| Formula | Symmetry | Theory | Fröhlich coupling constant α for holes |
|---|---|---|---|
| SbO5V | P2_12_12_1 | ML-r2SCAN meta-GGA | 5.0 |
| Be5SiC2N2 | Pmmn | ML-r2SCAN meta-GGA | 0.98 |
| MgSn(TaO4)2 | C2/m | ML-r2SCAN meta-GGA | 3.7 |
| In2Gd3SrO7F3 | Cmc2_1 | ML-r2SCAN meta-GGA | 6.0 |
| Si4La6O19 | I23 | ML-r2SCAN meta-GGA | 7.8 |
| half-Heusler SnPtHf | - | ML-r2SCAN meta-GGA | 0.295 |
| Ba7Pt(BO3)6 | R-3 | ML-r2SCAN meta-GGA | 13.1 |
| Sr3Sb2Te2S4 | R-3m | ML-r2SCAN+rVV10 and r2SCAN | 2.47 |
| InCd2AgSe4 | I-42m | ML-r2SCAN+rVV10 and r2SCAN | 0.69 |
| Bi2Se2Te | R3m | ML-r2SCAN+rVV10 and r2SCAN | 0.66 |
| Li3Fe4CuO8 | I-4 | ML-r2SCAN meta-GGA | 3.8 |
| Sr3Zn5In2O11 | F-43m | ML-r2SCAN meta-GGA | 5.5 |
| PbSnTlCl5 | I4/mcm | ML-r2SCAN+rVV10 and r2SCAN | 5.1 |
| rubidium dimolybdate | P-1 | ML-r2SCAN meta-GGA | 16.1 |
| BeCdSi2P4 | I-4 | ML-r2SCAN meta-GGA | 0.210 |
| sodium carbonate | P2_1/c | ML-r2SCAN meta-GGA | 12.1 |
| strontium pyroarsenate | P-1 | ML-r2SCAN meta-GGA | 13.6 |
| MgAlSbTe | R3m | ML-r2SCAN+rVV10 and r2SCAN | 0.42 |
| C26H30O10 | P-1 | ML-r2SCAN meta-GGA | 5.1 |
| Sn2Al6Hf2Ca3S20 | P-1 | ML-r2SCAN+rVV10 and r2SCAN | 2.93 |
| InAl2MgAs3 | F-43m | ML-r2SCAN meta-GGA | 0.51 |
| NaGaTe2 | I4/mcm | ML-r2SCAN+rVV10 and r2SCAN | 1.15 |
| Nb4LaLi3Te4O6 | P2/c | ML-r2SCAN meta-GGA | 1.24 |
| Hf3S3N2 | Cmcm | ML-r2SCAN meta-GGA | 1.06 |
| GdGe26Si26P | R3m | ML-r2SCAN meta-GGA | 0.055 |
| RhLu3Y2Sr9O18 | P-1 | ML-r2SCAN+rVV10 and r2SCAN | 7.2 |
| silicon arsenide | C2/m | ML-r2SCAN+rVV10 and r2SCAN | 0.097 |
| SrTeS3 | Pnma | ML-r2SCAN+rVV10 and r2SCAN | 2.10 |
| WFeSr3S6O2 | P1 | ML-r2SCAN meta-GGA | 3.14 |
| Ga5Bi3Se12 | C2/m | ML-r2SCAN meta-GGA | 1.92 |
| WGaLaO6 | P2_1/m | ML-r2SCAN meta-GGA | 5.5 |
| SiPdS4 | I-42m | ML-r2SCAN+rVV10 and r2SCAN | 0.42 |